Machine-learning estimates, not calculations

Within ML-predicted r²SCAN+rVV10, ScPt (110) on top of TiAlN2 (001) [rock salt (100)] is found to have a work of separation of 2.09 J/m².

HfB12 (110) on top of Cu (100) was studied in ML-predicted r²SCAN+rVV10, where its work of separation equals 3.84 J/m².

Within ML-predicted r²SCAN+rVV10, Nb2C (100) on top of ferroelectric orthorhombic HfO2 (110) (remark: this method failed a lab check: work of separation) is found to have a work of separation of 3.38 J/m².

CoAl (110) on top of Pd16S7 (110) was studied in ML-predicted r²SCAN+rVV10, where its work of separation equals 3 J/m².

Ta (100) on top of FeF2 (101) was studied in ML-predicted r²SCAN+rVV10 (remark: this method failed a lab check: work of separation), where its work of separation equals 2.59 J/m².

Within ML-predicted r²SCAN+rVV10, Y2Si2O7 (110) on top of InSe (0001) [P63/mmc] is found to have a work of separation of 0.4 J/m².

Within ML-predicted r²SCAN+rVV10, Pm-3m Cu3Au(111) on I4/mmm MoSi2(110) is found to have a work of separation of 3.21 J/m².

a film of Sr (111) on VC (110) was studied in ML-predicted r²SCAN+rVV10 (remark: this method has passed no lab check, and failed one on pairs that react), where its work of separation equals 2.63 J/m².

NaBr (100) on top of Al4CO4 (010) was studied in ML-predicted r²SCAN+rVV10, where its work of separation equals 0.5 J/m².

ZnTe (110) on top of cubic CuI (100) was studied in ML-predicted r²SCAN+rVV10, where its work of separation equals 0.23 J/m².

NbC (100) on top of ScRh3 (100) was studied in ML-predicted r²SCAN+rVV10, where its work of separation equals 3.42 J/m².

Within ML-predicted r²SCAN+rVV10, a film of Rh (001) on Li2O (110) (remark: this method failed a lab check: a work of adhesion's change between two substrates) is found to have a work of separation of 1.61 J/m².

Within ML-predicted r²SCAN+rVV10, Er2O2Se (01-11) on top of Ca2Ge (001) is found to have a work of separation of 0.92 J/m².

Within ML-predicted r²SCAN+rVV10, Pt (110) on top of Tl2PtCl6 (110) (remark: this method failed a lab check: work of separation) is found to have a work of separation of 1.05 J/m².

Pm-3m ZrRu(111) on P42/mnm CrO2(101) was studied in ML-predicted r²SCAN+rVV10, where its work of separation equals 3.87 J/m².

Within ML-predicted r²SCAN+rVV10, NbB2 (10-11) on top of ZnSnSb2 (110) (remark: this method failed a lab check: work of separation) is found to have a work of separation of 1.31 J/m².

a film of Al (001) on TaB (111) was studied in ML-predicted r²SCAN+rVV10 (remark: this method has passed no lab check, and failed one on pairs that react), where its work of separation equals 3.45 J/m².

Within ML-predicted r²SCAN+rVV10, TaNi2 (110) on top of SrAg5 (0001) is found to have a work of separation of 2.62 J/m².

CdF2 (111) on top of MgPSe3 (0001) was studied in ML-predicted r²SCAN+rVV10, where its work of separation equals 0.39 J/m².

Ta (110) on top of Nd2O2S (0001) was studied in ML-predicted r²SCAN+rVV10 (remark: this method failed a lab check: work of separation), where its work of separation equals 1.88 J/m².

Within ML-predicted r²SCAN+rVV10, V(110) on MoB(110) (α-MoB structure) (remark: this method has passed no lab check, and failed one on pairs that react) is found to have a work of separation of 5.16 J/m².

Ag (111) on top of YbIn (111) was studied in ML-predicted r²SCAN+rVV10, where its work of separation equals 2.01 J/m².

Within ML-predicted r²SCAN+rVV10, P (010) on top of Ba2ZnAs2 (010) is found to have a work of separation of 0.59 J/m².

Within ML-predicted r²SCAN+rVV10, TaB (010) on top of Ti2GaC (0001) is found to have a work of separation of 5.42 J/m².

V2B3 (111) on top of FePt (101) was studied in ML-predicted r²SCAN+rVV10, where its work of separation equals 3.66 J/m².

Tl (0001) on top of Ag (100) was studied in ML-predicted r²SCAN+rVV10, where its work of separation equals 1.5 J/m².

TiB2 (10-11) on top of InSe (0001) [P63/mmc] was studied in ML-predicted r²SCAN+rVV10 (remark: this method failed a lab check: work of separation), where its work of separation equals 0.52 J/m².

Within ML-predicted r²SCAN+rVV10, a film of Pt (001) on V-terminated V3Si (111) (remark: this method has passed no lab check, and failed one on pairs that react) is found to have a work of separation of 5.65 J/m².

P6/mmm TaB2(0001) on R-3m RbLaSe2(0001) was studied in ML-predicted r²SCAN+rVV10 (remark: this method failed a lab check: work of separation), where its work of separation equals 0.48 J/m².

Within ML-predicted r²SCAN+rVV10, ZrTe (10-10) on top of Nb (110) is found to have a work of separation of 2.2 J/m².

Ti3AlC2 (0001) on top of MnIr (110) was studied in ML-predicted r²SCAN+rVV10, where its work of separation equals 4.98 J/m².

Within ML-predicted r²SCAN+rVV10, RhSi (100) on top of PtCoO2 (11-20) is found to have a work of separation of 2.4 J/m².